Compound & Space group & Case & Method & Remark & Result \\
\hline
Li7BiSe2 & Immm & - & ML-r²SCAN & without LO-TO splitting & highest optical phonon frequency at Γ 427 cm⁻¹ \\
glassy (SiO2)0.561(Y2O3)0.266(B2O3)0.173 & - & - & ML-r²SCAN with HSE06's shift & a learned potential made the glass; this method failed a lab check & estimated Tauc gap energy ET 6.49 eV \\
Be2KTe2 & #139 & - & ML-r²SCAN & - & estimated energy band gap 0.00 eV \\
Zn12Hg3SrTe16 & #119 & - & ML-HSEsol & - & estimated energy band gap 1.55 eV \\
WSb2O6 & #42 & - & ML-r²SCAN & - & clamped-ion dielectric permittivity ε(∞) 5.26 \\
DyMgTe2 & #123 & - & ML-r²SCAN & - & bulk modulus B 57 GPa \\
β-Al1.25In0.5Ga0.25O3/β-Al0.75In0.25GaO3 on β-Ga2O3(010) & - & - & an ML model of a dielectric-dependent hybrid + spin-orbit coupling & this method failed a lab check & valence band lineup (first layer measured from the second layer) -0.16 eV \\
InHgON & #29 & - & ML-HSE & - & estimated energy band gap 0.58 eV \\
B7PO12 & #2 & - & ML-HSE & - & estimated energy band gap 6.45 eV \\
Sr3YbNb5IrO14 & P21/c & - & ML-r²SCAN & - & bulk modulus B 183 GPa \\
Cu(111) on top of orthorhombic perovskite-type SrHfO3(001) & - & - & ML-r²SCAN+rVV10 & this method failed a lab check & interfacial cleavage energy 1.16 J m⁻² \\
Ni3Sn4 in contact with β-Ga2O3(100) & - & - & ML-r²SCAN with HSE06 band edges & this method failed a lab check & Schottky barrier Φn 0.57 eV \\
GdB6 in contact with Ge(111) & - & - & ML-r²SCAN with HSE06 band edges & this method failed a lab check; 4f levels left out & Schottky barrier Φn 0.45 eV \\
amorphous Ta51Nb38Bi11 oxide & - & - & ML-r²SCAN & a learned potential made the glass & ε(0) 21.7 \\
amorphous Tm0.8Y0.2O1.5 on 4H-SiC & - & - & ML-r²SCAN with hybrid band edges & a learned potential made the glass; this method failed a lab check; 4f levels left out & conduction band lineup (insulator measured from the semiconductor) -0.06 eV \\
Ga(010) on top of scheelite-type CaMoO4(001) & - & - & ML-r²SCAN+rVV10 with HSE06 band edges & - & Schottky barrier Φn 0.53 eV \\
CaHf0.75Zr0.25O3/YScO3 heterojunction on Ba0.5Sr0.5Sn0.5Ge0.5O3(001) & - & - & an ML model of a dielectric-dependent hybrid + spin-orbit coupling & this method failed a lab check & valence band lineup (first layer measured from the second layer) -0.54 eV \\
Zr2Rh in contact with GaAs(001) & - & - & ML-r²SCAN with HSE06 band edges & this method failed a lab check & Schottky barrier Φn 0.47 eV \\
Au(111)/ML HfSe2 contact & - & - & ML-r²SCAN+rVV10 & - & unrelaxed work of adhesion 0.58 J m⁻² \\
CrO & Imm2 & (010) surface & ML-r²SCAN & - & surface energy γ 1.06 J m⁻² \\
AlCuP2S6 & #146 & temperature: 300 & ML-r²SCAN+rVV10 & - & direction-averaged phonon thermal conductivity of the isotopically pure crystal at 300 K from the Boltzmann transport equation with r2SCAN 4.8 W m⁻¹ K⁻¹ \\
ScFeAgGa & F-43m & - & ML-r²SCAN & - & ΔEf -0.17 eV/atom \\
Tl(0001) on top of rock salt-type LiCl(001) & - & - & ML-r²SCAN+rVV10 & this method failed a lab check & interfacial cleavage energy 0.25 J m⁻² \\
PbNiScLi & #216 & V_Li defect, in the growth that favours it most & ML-r²SCAN with HSE06 band edges & further charges may be stable & defect formation energy at mid-gap -0.34 eV \\